# Output of a DFT surrogate (not first-principles results)

When Au2Cu2Pd3Sr3 (Cmmm) is calculated with ML-DFT (r2SCAN), the interband imaginary permittivity ε″ at 1 eV is 22.8. When Ag2SnSr4 (R-3m) is calculated with ML-DFT (r2SCAN), the interband imaginary permittivity ε″ at 3 eV is 5.22. We ran ML-r²SCAN+U+rVV10 and HSE06 on GePdO4 (C2/m) and found that its sub-bandgap reflectance is 0.159. When BaBi3Ge5O14(PO4) (P-1) is calculated with ML-r²SCANh, the magnetic moment per atom is 0.000 μB per atom. When BiGaS3 (Ama2) is calculated with ML-r²SCAN+rVV10, the mass-specific isochoric heat capacity at 298 K is 0.307 J g⁻¹ K⁻¹. We ran ML-r²SCAN+U+rVV10 and HSE06 on I6MnPb2 (P-31m) and found that its electronic polarizability volume is 48.8 Å³ per formula unit. We ran ML-DFT (r2SCAN) on Ca2O6RhY (P21/c) and found that its elastic tensor component C33 is 247 GPa. When KLaO2 (Pmma) is calculated with ML-r²SCAN+SOC, the linear spin-splitting coefficient of the conduction band is 0.0000 eV Å. We ran ML-DFT (r2SCAN) on BeLa2PtRh (P21/m) and found that its real permittivity ε′ at 633 nm is 1.0. When CuV4S8 (F-43m) is calculated with ML-DFT (r2SCAN), the N(EF) is 0.459 per eV per atom. When Sc2NiSb (P21/m) is calculated with ML-DFT (r2SCAN), the N(EF) is 0.514 per eV per atom. We ran ML-DD-RSH-CAM on aluminum at the magnesium position in ordered Mg0.5Zn0.5Se (R3m) (remark: further charges may be stable) and found that its Ec − ε(+/0) is 0.16 eV. We ran ML-DFT (r2SCAN) on a neutral scandium-site vacancy in AgO2Sc (P63/mmc) (in the scandium-rich limit) and found that its formation energy before relaxation is 14.8 eV. When Cu3Pt2Ti2 (C2/m) is calculated with ML-DFT (r2SCAN), the interband imaginary permittivity ε″ at 0.75 eV is 33.8. When Y2ThRu6 (C2/c) is calculated with ML-DFT (r2SCAN), the magnetisation μ0M is 0.039 T. When CN2Ti4 (Cmcm) is calculated with ML-DFT (r2SCAN), the elastic tensor component C33 is 451 GPa.